ML-r2SCAN meta-GGA predicts that Sc2ZnGa2 (C2/m) has a plasma frequency of 2.89 eV.
ML-r2SCAN meta-GGA predicts that tetragonal MgRu<sub>2</sub>Si<sub>2</sub> (P4/mbm) has a plasma frequency of 4.12 eV.
ML-r2SCAN meta-GGA gives Ti4MoPt5 (P4/mmm) a plasma frequency of 5.00 eV.
ML-r2SCAN meta-GGA gives Hf2Te9Ga16 (Immm) a plasma frequency of 2.48 eV.
ML-r2SCAN meta-GGA predicts that orthorhombic GdNiSi<sub>2</sub> (Cmcm) has a plasma frequency of 4.18 eV.
ML-r2SCAN meta-GGA gives Ca4AgSi4 (C2/m) a plasma frequency of 2.40 eV.
ML-r2SCAN meta-GGA gives rhombohedral N<sub>3</sub>PuW (R3c) a plasma frequency of 0.57 eV.
ML-r2SCAN meta-GGA predicts that tetragonal MgPt<sub>3</sub>Sn<sub>4</sub>Sr<sub>2</sub> (P-4m2) has a plasma frequency of 4.77 eV.
ML-r2SCAN meta-GGA predicts that tetragonal AuGe<sub>3</sub>Sr (I4mm) has a plasma frequency of 5.27 eV.
ML-r2SCAN meta-GGA gives tetragonal Ca<sub>2</sub>CoGa<sub>8</sub> (P4/mmm) a plasma frequency of 4.80 eV.
ML-r2SCAN meta-GGA gives tetragonal Cu<sub>2</sub>NiPSe<sub>4</sub> (P-42m) a plasma frequency of 1.79 eV.
ML-r2SCAN meta-GGA gives cubic GaIr (P2<sub>1</sub>3) a plasma frequency of 1.50 eV.
ML-r2SCAN+rVV10 predicts that tetragonal Ni<sub>3</sub>S<sub>24</sub>Sb<sub>5</sub>Ta<sub>4</sub> (P4/mmm) has a plasma frequency of 1.14 eV.
ML-r2SCAN meta-GGA gives hexagonal CNb<sub>5</sub>Sb<sub>3</sub> (P6<sub>3</sub>/mcm) a plasma frequency of 2.93 eV.
ML-r2SCAN+rVV10 gives monoclinic As<sub>4</sub>SnSr<sub>2</sub>Zn<sub>2</sub> (C2/m) a plasma frequency of 1.38 eV.
ML-r2SCAN meta-GGA gives tetragonal Nb<sub>4</sub>Ta<sub>4</sub>W (P-4m2) a plasma frequency of 6.73 eV.
ML-r2SCAN meta-GGA predicts that tetragonal CaCo<sub>4</sub>Mg<sub>8</sub> (I4/mmm) has a plasma frequency of 3.70 eV.
ML-r2SCAN meta-GGA predicts that hexagonal Co<sub>3</sub>Nb<sub>2</sub>V (P6<sub>3</sub>/mmc) has a plasma energy in r2SCAN of 2.39 eV.
ML-r2SCAN meta-GGA gives hexagonal Ga<sub>2</sub>In<sub>3</sub>Mo<sub>2</sub>Sc<sub>4</sub>Sn<sub>2</sub> (P-6m2) a plasma frequency of 2.24 eV.
ML-r2SCAN meta-GGA predicts that monoclinic BIrO (P2<sub>1</sub>/m) has a plasma frequency of 4.23 eV.
ML-r2SCAN meta-GGA gives tetragonal Cu<sub>3</sub>Ga<sub>4</sub>RhSr<sub>2</sub> (P-4m2) a plasma frequency of 4.76 eV.
ML-r2SCAN meta-GGA predicts that La2GaAl3 (Pmm2) has a plasma frequency of 3.39 eV.
ML-r2SCAN meta-GGA predicts that orthorhombic AlAu<sub>3</sub>Ba<sub>2</sub> (Pmm2) has a plasma frequency of 3.81 eV.
ML-r2SCAN meta-GGA predicts that Zr5Ag6In (Immm) has a plasma frequency of 2.85 eV.
ML-r2SCAN meta-GGA gives tetragonal Au<sub>5</sub>Sc<sub>4</sub>Sn (P4/mmm) a plasma frequency of 4.43 eV.
ML-r2SCAN meta-GGA gives tetragonal AsOTi<sub>2</sub> (P4<sub>2</sub>/nnm) a plasma frequency of 3.65 eV.
ML-r2SCAN+rVV10 gives monoclinic As<sub>4</sub>CaLa<sub>2</sub>Y (P2/m) a plasma frequency of 2.70 eV.
ML-r2SCAN meta-GGA gives monoclinic Ga<sub>4</sub>Zn<sub>2</sub>Zr<sub>3</sub> (C2/m) a plasma frequency of 3.30 eV.
ML-r2SCAN meta-GGA gives tetragonal As<sub>6</sub>K<sub>6</sub>Ni<sub>9</sub>Po<sub>4</sub>S<sub>8</sub> (P4/mmm) a plasma frequency of 2.42 eV.
ML-r2SCAN meta-GGA gives tetragonal Mg<sub>5</sub>PdTi<sub>4</sub> (P4/mmm) a plasma frequency of 3.01 eV.
ML-r2SCAN meta-GGA gives orthorhombic Al<sub>6</sub>Lu<sub>6</sub>MgRh<sub>2</sub> (Pbcm) a plasma frequency of 2.33 eV.
ML-r2SCAN meta-GGA predicts that tetragonal Cr<sub>4</sub>Ge<sub>3</sub>Mn (I4/mcm) has a plasma frequency of 1.93 eV.